Approximate values: calculated results with some random noise added.

Based on approximate HSE06, the complex binding energy (EF at midgap, positive = bound) for a substitutional magnesium impurity at the silicon site paired with a substitutional oxygen impurity at the carbon site (Mg_Si–O_C) in 4H-SiC is estimated at about 3.40 eV.
The approximate r2SCAN prediction for the complex binding energy (Mg_Ga⁻¹ + Se_As⁺¹ -> (Mg_Ga-Se_As)⁰, positive = bound) of Mg on Ga's site next to Se on As's site in zinc-blende GaAs (F-43m) is about 1.0 eV.
The complex binding energy (N_i⁰ + N_i⁰ -> (N_i-N_i)⁰, positive = bound) for a nitrogen self-interstitial paired with a nitrogen self-interstitial (N_i–N_i) in GaN, according to approximate r2SCAN, is about 1.87 eV.
The entry for a substitutional aluminum impurity at the zinc site paired with a vacant selenium site (Al_Zn–Va_Se) in ZnSe records the approximate r2SCAN complex binding energy (Al_Zn⁺¹ + Va_Se⁰ -> (Al_Zn-Va_Se)⁺¹, positive = bound) as about 0.0 eV.
The approximate HSE06 result for the complex binding energy (EF at the VBM, positive = bound) of Sb on Si's site next to Sn on Si's site in diamond cubic Si (Fd-3m) is about 0.22 eV.
The entry for a substitutional tin impurity at the silicon site paired with the fluorine interstitial (Sn_Si–F_i) in low quartz (SiO2) (remark: Sn_Si–F_i can rearrange into a lower defect; F_i can rearrange into a lower defect) records the approximate HSE06 complex binding energy (Sn_Si⁰ + F_i⁻¹ -> (Sn_Si-F_i)⁻¹, positive = bound) as about 0.93 eV.
Here the complex binding energy (EF at the CBM, positive = bound) for a substitutional hafnium impurity at the indium site paired with a vacant zinc site (Hf_In–Va_Zn) in ZnGaInO4 (#10, ordered alloy phase) is given by approximate HSE06 as 1.55 eV.
Q: What is the approximate PBE0 complex binding energy (Al_B⁰ + Si_B⁰ -> (Al_B-Si_B)⁰, positive = bound) for a substitutional aluminum impurity at the boron site paired with a substitutional silicon impurity at the boron site (Al_B–Si_B) in h-BN (#194)? A: 0.23 eV.
The complex binding energy (Al_Si⁰ + Y_Hf⁻¹ -> (Al_Si-Y_Hf)⁻¹, positive = bound) obtained with approximate r2SCAN for a substitutional aluminum impurity at the silicon site paired with a substitutional yttrium impurity at the hafnium site (Al_Si–Y_Hf) in hafnon (HfSiO4) is about -0.04 eV.
Here the complex binding energy (S_Ge⁰ + O_i⁰ -> (S_Ge-O_i)⁰, positive = bound) for a sulfur substitutional paired with the oxygen interstitial (S_Ge–O_i) in Ge is given by approximate r2SCAN as 0.26 eV.
For S on As's site next to Se on As's site in zinc-blende GaAs (F-43m), the approximate r2SCAN complex binding energy (S_As⁺¹ + Se_As⁺¹ -> (S_As-Se_As)⁺², positive = bound) is -0.36 eV.
According to approximate HSE06, the complex binding energy (EF at the VBM, positive = bound) for a substitutional phosphorus impurity at the tellurium site paired with a vacant zinc site (P_Te–Va_Zn) in ZnTe (remark: the host may rearrange around P_Te–v_Zn(+1); P_Te–v_Zn can rearrange into a lower defect) equals 0.75 eV.
With the approximate r2SCAN functional, the complex binding energy (P_Si⁺¹ + Va_Si⁻³ -> (P_Si-Va_Si)⁻², positive = bound) for a substitutional phosphorus impurity at the silicon site paired with a vacant silicon site (P_Si–Va_Si) in beta-Si3N4 (#176) (remark: the host may rearrange around P_Si–v_Si(-2); P_Si–v_Si can rearrange into a lower defect; v_Si can rearrange into a lower defect) works out to 2.39 eV.
The value we adopt for the approximate HSE06 complex binding energy (C_O⁻² + Va_O⁺² -> (C_O-Va_O)⁰, positive = bound) of a substitutional carbon impurity at the oxygen site paired with a vacant oxygen site (C_O–Va_O) in ordered Hf0.5Zr0.5O2 (#7, ordered alloy phase) is 1.1 eV.
